# Surrogate-model predictions (not first-principles results)

Crystal & Space group & Case & Method & Remark & Result \\
\hline
amorphous SiO2/HfO2 with an oxide layer of 50% Lu and 50% Dy, at 3.6×10¹⁴ cations/cm² & - & - & ML-DFT (r2SCAN) & a learned potential made the glass; this method failed a lab check; the HfO2 is largely crystalline & threshold shift -0.308 V \\
a-W0.6Si0.33Al0.07O0.86N1.14 & - & - & ML-r²SCAN+rVV10 & a learned potential made the glass & formation energy -1.50 eV/atom \\
tetragonal BaSe3 & No. 113 & neutral selenium vacancy (V_Se), selenium chemical potential at its upper limit & ML-r²SCAN+rVV10 & - & formation energy 0.97 eV \\
monoclinic GeN2 & No. 14 & oxygen atom occupying a nitrogen lattice site (O_N) & ML-r²SCAN with HSE06 band edges & further charges may be stable & transition level above valence band (+1/0) 1.44 eV \\
Cu2Nb2O7 & Fdd2 & Cu migration by the vacancy mechanism, charge: 2, path: the easiest & ML-r²SCAN on a learned potential's paths & - & migration barrier 1.22 eV \\
amorphous Ba48Ti37Cr15 oxide & - & - & ML-r²SCAN+rVV10 & a learned potential made the glass & density 4.78 g/cm³ \\
antiperovskite Sr3GeO & No. 62 & - & ML-HSE06 with spin-orbit coupling where it matters, averaged at 300 K, over all directions & - & mean hole mass in HSE06 0.224 mₑ \\
Ti6O7 & C2/m & - & ML-DFT (r2SCAN) & - & plasma frequency 2.15 eV \\
rhombohedral Ba3GeCN & No. 166 & - & ML-DFT (r2SCAN) & - & plasma frequency 2.24 eV \\
In0.3125Al0.6875As0.375Sb0.625/AlSb heterojunction on a (001) GaSb substrate & - & - & ML-HSE06+SOC & this method failed a lab check & hole barrier from the first layer into the second -0.05 eV \\
a-P2O5-ZrO2-GeO2 (29 mol% ZrO2 and 18.3 mol% GeO2, balance P2O5) & - & - & ML-r²SCAN+rVV10 & a learned potential made the glass & density 3.11 g/cm³ \\
P-4m2 CdZnTe2(001) [zincblende (100)]/Fd-3m ZnRh2O4(110) interface & - & - & ML-r²SCAN+rVV10 with HSE06 band edges & - & valence offset (film less substrate) 0.76 eV \\
monoclinic TiCdSiO5 & No. 12 & - & ML-DFT (r2SCAN) & without LO-TO splitting & highest zone-center phonon 1000 cm⁻¹ \\
ZnS(110) with an Au3Cu overlayer & - & - & ML-DFT (r2SCAN) & - & interface energy 0.96 J/m² \\
C8H15Br3O2S & P-1 & - & ML-r²SCAN+rVV10 & - & predicted band gap 3.99 eV \\
tetragonal SrNiRhSb2 & No. 129 & - & ML-DFT (r2SCAN) & - & plasma frequency 3.93 eV \\